Rough figures, taken from calculations and perturbed at random.

Going by approximate PBE0, the (2+/1+) level relative to the valence band maximum for C on O's site next to S on O's site in α-quartz SiO2 (P3221) (remark: the host may rearrange around C_O–S_O(+2)) should be about 2.27 eV.
We consider I23 Bi12GeO20(110) on Ia-3 Dy2O3(110) (remark: 4f levels left out), for which the approximate r2SCAN+rVV10 with HSE06 band edges valence band step from the substrate to the film is about -0.2 eV.
The valence band step from the substrate to the film obtained with approximate r2SCAN+rVV10 with HSE06 band edges for wurtzite-derived Zn2PN3(100) on a hexagonal WS2(0001) substrate is about -0.04 eV.
Entry for hexagonal VP(10-10)/cuprite Cu2O(110) (remark: this method failed a lab check: work of separation): approximate r2SCAN+rVV10 work of separation (WoS) = about 1.30 J/m2.
The approximate r2SCAN result for the migration barrier within the (0 0 1) plane of Ga migration by the vacancy mechanism in Ti (P63/mmc, hcp, on Ti's site, paired with a vacancy of Ti) is 0.51 eV.
According to approximate r2SCAN+rVV10 with HSE06 band edges, the valence band step from the substrate to the film for sulvanite-type Cu3TaTe4(100) on a PbFCl-type LaSF(001) substrate equals about 1.92 eV.
Estimated valence band step from the substrate to the film for orthorhombic BaPdS2(110) on a wurtz-stannite AgCd2GaS4(110) substrate (approximate r2SCAN+rVV10 with HSE06 band edges): about 1.13 eV.
